Rough figures, taken from calculations and perturbed at random.

In the case of the La–vacancy complex (La$_\text{Sr}$–v$_\text{Ti}$) in antiferrodistortive TiSrO$_3$ (remark: sensitive to the host's soft mode; the perfect host can distort, which the reference lacks; La_Sr–v_Ti can rearrange into a lower defect), the metastable triple acceptor level (3-/2-) above E$_v$ from approximate HSE06 is 0.69 eV.
We report the approximate r²SCAN metastable transition level (4+/5+) above E$_v$ for C on O's site next to Ta on Hf's site in HfZrO4 (Pc, an ordered alloy) as about 1.46 eV.
Approximate HSE06 puts the metastable acceptor level (-/0) above E$_v$ for interstitial F next to interstitial F in monoclinic ZrO2 (P21/c) (remark: the host may rearrange around F_i–F_i(0)) at 2.7 eV.
The approximate HSE06 prediction for the metastable acceptor level (-/0) above E$_v$ of the C–F complex (C$_\text{Si}$–F$_\text{i}$) in zinc-blende SiGe (an ordered alloy) (remark: the host may rearrange around C_Si–F_i(0); C_Si–F_i(-1) can rearrange into a lower defect) is about 1.18 eV.
We report the approximate r²SCAN metastable transition level (4+/5+) above E$_v$ for C on O's site next to La on Al's site in α-Al2O3 (R-3c) (remark: C_O–La_Al(+4) may not be converged; the host may rearrange around C_O–La_Al(+4)) as -0.2 eV.
